Surrogate-model predictions for materials that may not exist

Ge2Sr2Te5(100) surface in Pna2_1, from the bulk band edges by ML-HSE -> IP 5.04 eV
KYGeS4 in P21, (001) surface, from the bulk band edges by ML-HSE -> IP 4.77 eV
GeNaS7Y3(10-10) surface in P6_3, from the bulk band edges by ML-HSE -> IP 5.83 eV
Ba2Ge(001) surface in Pnma, from the bulk band edges by ML-r²SCAN -> IP 1.95 eV
MgZnTe2 in R3m, (11-20) surface, from the bulk band edges by ML-HSE -> IP 5.90 eV
BaSiS3 in P21/c, (10-1) surface, from the bulk band edges by ML-HSE -> IP 5.76 eV
Br4CaO18Sn2V2(110) surface in C2/c, from the bulk band edges by ML-r²SCAN -> IP 7.80 eV
chrysoberyl (Al2BeO4), (001) surface, from the bulk band edges by ML-r²SCAN -> IP 8.23 eV
Sr7Pt2S6O29 in P-1, (101) surface, from the bulk band edges by ML-HSE -> IP 6.98 eV
NaSe3Si(11-22) surface in P-31m, from the bulk band edges by ML-r2SCAN+rVV10 -> IP 5.63 eV
CaGd2O6Ti(010) surface in P2_1/c, from the bulk band edges by ML-HSE -> IP 6.94 eV
H18Ru5SiZn6Zr(10-1) surface in P1, from the bulk band edges by ML-r²SCAN -> IP 4.70 eV